These calculated values have been blurred a little, so none is exact.

With exchange and correlation described by approximate DFT-r2SCAN, the binding energy of the complex for (In(Hf)–Nb(Hf)) (q = -2) formed from In(Hf) (q = -1) + Nb(Hf) (q = -1) (isolated defects minus complex) for In(Hf)-Nb(Hf) in m-HfO2 is 0.0 eV.
Based on approximate DFT-HSE06, the binding energy of the complex for Fermi level at the conduction band minimum (isolated defects minus complex) for F(O)-Si(Zn) in wurtzite ZnO is estimated at about -1.84 eV.
Checked the approximate DFT-HSE06 binding energy of the complex for Fermi level in the middle of the gap (isolated defects minus complex) for As on Ge's site next to Si on Ge's site in rutile GeO2 (P42/mnm) and got about 0.20 eV.
We report the approximate PBE0 binding energy of the complex for (S(O)–Ta(Hf)) (q = 0) formed from S(O) (q = 0) + Ta(Hf) (q = 0) (isolated defects minus complex) for S(O)-Ta(Hf) in monoclinic HfO2 (P2_1/c) (remark: a level of S_O–Ta_Hf may be missing) as about 0.49 eV.
Approximate DFT-HSE06 puts the binding energy of the complex for Fermi level at the host's own trapped hole's level (isolated defects minus complex) for C(O)-Cl(O) in monoclinic ZrO2 (remark: the host may rearrange around C_O–Cl_O(+7); C_O–Cl_O(+7) may not be converged; C_O(+6) may not be converged; the host may rearrange around Cl_O(+3); a level of C_O–Cl_O may be missing) at about -1.02 eV.
Approximate DFT-HSE06 binding energy of the complex for (Ga(Zr)–Ta(Zr)) (q = 0) formed from Ga(Zr) (q = -1) + Ta(Zr) (q = +1) (isolated defects minus complex) for Ga(Zr)-Ta(Zr) in m-ZrO2: 0.29 eV.
Applied to Si on Hf's site next to W on Hf's site in monoclinic HfO2 (P21/c) (remark: some electrons of Si_Hf–W_Hf(-3) may be the host's own; some electrons of Si_Hf(-2) may be the host's own), approximate DFT-r2SCAN gives the binding energy of the complex for (Si(Hf)–W(Hf)) (q = -3) formed from Si(Hf) (q = -2) + W(Hf) (q = -1) (isolated defects minus complex) as about -0.11 eV.
For the binding energy of the complex for (Sn(In)–Vac(P)) (q = +2) formed from Sn(In) (q = +1) + Vac(P) (q = +1) (isolated defects minus complex) of Sn(In)-Vac(P) in zinc-blende InP, approximate DFT-r2SCAN yields 0.48 eV.
Evaluating the binding energy of the complex for (B(Ga)–Be(Ga)) (q = -1) formed from B(Ga) (q = 0) + Be(Ga) (q = -1) (isolated defects minus complex) for B(Ga)-Be(Ga) in zinc-blende GaAs (F-43m) with approximate DFT-r2SCAN gives about 0.03 eV.
Here the binding energy of the complex for (N(O)–Vac(O)) (q = 0) formed from N(O) (q = -1) + Vac(O) (q = +1) (isolated defects minus complex) for N(O)-Vac(O) in ferroelectric orthorhombic HfO2 (remark: a level of N_O–v_O may be missing) is given by approximate PBE0 as about 0.22 eV.
Approximate DFT-HSE06 | Vac(Hf)-H(i) in monoclinic ordered Hf0.5Zr0.5O2 (Pc, chemically ordered alloy) (remark: v_Hf–H_i(-5) may not be converged; v_Hf can rearrange into a lower defect) | binding energy of the complex for Fermi level at the conduction band minimum (isolated defects minus complex) | 0.50 eV
Applied to C(O)-W(In) in bixbyite In2O3 (Ia-3) (remark: the host may rearrange around C_O–W_In(+8); C_O–W_In(+8) may not be converged; C_O(+5) may not be converged; a level of C_O–W_In may be missing), approximate DFT-r2SCAN gives the binding energy of the complex for (C(O)–W(In)) (q = +8) formed from C(O) (q = +5) + W(In) (q = +3) (isolated defects minus complex) as -4.95 eV.
Approximate DFT-HSE06 | Vac(N)-H(i) in h-BN (P6_3/mmc) | binding energy of the complex for Fermi level in the middle of the gap (isolated defects minus complex) | about 2.5 eV
The approximate DFT-HSE06 binding energy of the complex for (Ti(Hf)–H(i)) (q = 0) formed from Ti(Hf) (q = -1) + H(i) (q = +1) (isolated defects minus complex) for Ti(Hf)-H(i) in monoclinic HfO2 is about 0.5 eV.
The binding energy of the complex for (Ti(Mo)–Vac(S)) (q = -2) formed from Ti(Mo) (q = -2) + Vac(S) (q = 0) (isolated defects minus complex) obtained with approximate DFT-HSE06 for Ti(Mo)-Vac(S) in molybdenite (MoS2) (P6_3/mmc) is about 0.6 eV.
